A fitted model's guesses for materials that may not exist:

We ran ML-r²SCAN with HSE06 band edges on a praseodymium-on-cadmium substitution in Cd2Si2AsP3 (space group No. 5) (remark: further charges may be stable; 4f levels left out) and found that its transition level ε(+/0) measured from the VBM is 1.78 eV.